Task: estimate the ML-r2SCAN+rVV10 shifted to the HSE06 gap result for Cs2Li2Hf2Se3S3 in Cmcm.
Answer: birefringence at long wavelengths 0.176

Task: estimate the ML-r2SCAN+rVV10 shifted to the HSE06 gap result for Ag1 Br1 Se3 Y2 in P-1.
Answer: birefringence at long wavelengths 0.077